Estimated by a model fitted to DFT

ML-r²SCAN+rVV10 run on W (100) [Im-3m]/LaZn (110) [Pm-3m] stack finished: work of separation = 3.77 J/m²
ML-r²SCAN+rVV10 run on LaRhO3 (100) [Pnma]/CaTiO3 (100) [Pnma] stack finished: work of separation = 3.11 J/m²
ML-r²SCAN+rVV10 run on I4/mcm Mo5Ge3(110) on Immm Rb2PtS2(011) (remark: this method failed a lab check: work of separation) finished: work of separation = 0.56 J/m²
ML-r²SCAN+rVV10 run on V (110) [Im-3m]/KErTe2 (10-14) [R-3m] stack (remark: this method failed a lab check: work of separation) finished: work of separation = 1.56 J/m²
ML-r²SCAN+rVV10 run on R-3m RbLuSe2(10-14) on P4mm BaTiO3(210) finished: work of separation = 1.43 J/m²
ML-r²SCAN+rVV10 run on Li (100) [Im-3m]/Y5Si3 (10-10) [P6_3/mcm] stack finished: work of separation = 1.51 J/m²
ML-r²SCAN+rVV10 run on Al (111) [Fm-3m]/Sr4P2O (101) [I4/mmm] stack (remark: this method failed a lab check: work of separation) finished: work of separation = 1.07 J/m²
ML-r²SCAN+rVV10 run on NbN (100) [Fm-3m]/YH2 (111) [Fm-3m] stack finished: work of separation = 1.94 J/m²
ML-r²SCAN+rVV10 run on Pm-3m MgAu(100) on Fm-3m Ag(110) finished: work of separation = 2.11 J/m²
ML-r²SCAN+rVV10 run on Ce (111)–TiO2 (110) (rutile type) interface (remark: this method failed a lab check: a work of adhesion's change between two substrates) finished: work of separation = 2.78 J/m²
ML-r²SCAN+rVV10 run on Pmmn Cu3Al(100) on Pm-3m Ti3AlC(111) finished: work of separation = 3.57 J/m²
ML-r²SCAN+rVV10 run on NiAl (110)–thortveitite-type Sc2Si2O7 (110) interface (remark: this method failed a lab check: a work of adhesion's change between two substrates) finished: work of separation = 0.78 J/m²
ML-r²SCAN+rVV10 run on ZrSi2 (010) [Cmcm]/ZnTiO3 (0001) [R-3] stack (remark: this method failed a lab check: work of separation) finished: work of separation = 1.92 J/m²
ML-r²SCAN+rVV10 run on AlB2 (10-11) [P6/mmm]/Ca (111) [Fm-3m] stack finished: work of separation = 2 J/m²
ML-r²SCAN+rVV10 run on V (110)–ruthenium diboride-type OsB2 (210) interface (remark: this method has passed no lab check, and failed one on pairs that react) finished: work of separation = 5.22 J/m²
ML-r²SCAN+rVV10 run on Nb2GaC (0001) [P6_3/mmc]/MgBr2 (0001) [P-3m1] stack (remark: this method failed a lab check: work of separation) finished: work of separation = 0.27 J/m²
ML-r²SCAN+rVV10 run on AlInP2 (112) [P-4m2] [zincblende (110)]/BaZrO3 (110) [Pm-3m] stack finished: work of separation = 1.52 J/m²
ML-r²SCAN+rVV10 run on YSi2 (001) [I4_1/amd]/Rh2P (111) [Fm-3m] stack finished: work of separation = 2.87 J/m²
ML-r²SCAN+rVV10 run on Cu3Au (100) [Pm-3m]/Bi2Ru2O7 (100) [Fd-3m] stack finished: work of separation = 1.73 J/m²
ML-r²SCAN+rVV10 run on Fd-3m Ti2C(111) on Pm-3n W(111) finished: work of separation = 5.2 J/m²
ML-r²SCAN+rVV10 run on YCu5 (10-10) [P6/mmm]/TbAs (100) [Fm-3m] stack finished: work of separation = 2.01 J/m²
ML-r²SCAN+rVV10 run on TiSe2 (0001) [P-3m1]/Al (111) [Fm-3m] stack finished: work of separation = 0.79 J/m²
ML-r²SCAN+rVV10 run on R-3m Ti5Al2C3(0001) on R-3m B6P(01-12) (remark: this method failed a lab check: work of separation) finished: work of separation = 5.32 J/m²
ML-r²SCAN+rVV10 run on Fm-3m PtSn2(111) on P63mc CdS(0001)B (remark: this method failed a lab check: work of separation) finished: work of separation = 0.82 J/m²